Learned estimates of DFT results for materials that may not exist (not simulated directly).

crystal & symmetry & method & formation energy with spin-orbit coupling [eV/atom] \\
\hline
Pd₅FeZnMn & I4/mmm & ML-r2SCAN & -0.35 \\
Ni₃Co₂ & C2/c & ML-r2SCAN & -0.01 \\
Sn₅La₄Si₂ & P2/m & ML-r2SCAN & -0.73 \\
SnHfF₆ & Fm3̄m & ML-r2SCAN & -3.39 \\
HfPu₃Na₄Se₈ & R3̄m & ML-r2SCAN+rVV10 & -1.69 \\
In₂Mg₂PdZr₃Ge & Amm2 & ML-r2SCAN & -0.52 \\
Sn₂Ca₅Sb₆ & Pbam & ML-r2SCAN+rVV10 & -0.85 \\
ZnSb2F12 & P1 & ML-r2SCAN+rVV10 & -2.52 \\
Sn₃Ag₂Y₂ & I4̄ & ML-r2SCAN & -0.48 \\
Co₃YAs & I4mm & ML-r2SCAN & -0.38 \\
ZrB₄ & P4/mbm & ML-r2SCAN & -0.50 \\
Ca2ZnGa3 & Aem2 & ML-r2SCAN & -0.53 \\
Al₄Pt₄Cs & P2 & ML-r2SCAN & -0.83 \\
ScAuNiS₃ & Pnma & ML-r2SCAN & -0.99 \\
Li₂InSbBr₈ & P2/m & ML-r2SCAN+rVV10 & -1.07 \\
ScCaTe₂ & R3̄m & ML-r2SCAN+rVV10 & -1.57 \\
Sr3Ag4Sb4 & Immm & ML-r2SCAN+rVV10 & -0.69 \\
CuMgPd2O6 & Cmmm & ML-r2SCAN+U & -1.05 \\
MgCeKTe₃ & Cmcm & ML-r2SCAN+rVV10 & -1.42 \\
Sr₆Rb₂Sb₅HO & I4/mcm & ML-r2SCAN+rVV10 & -1.33 \\
Ca₂TlCsBr₆ & P4/n & ML-r2SCAN+rVV10 & -1.98 \\
La₈Ni₄Te₂Pt₅ & R3m & ML-r2SCAN & -0.99 \\
GaRh₂MgSr₂ & Ibam & ML-r2SCAN & -0.45 \\
AlCuPt₂Ru₂Ti₂ & Pmmm & ML-r2SCAN & -0.77 \\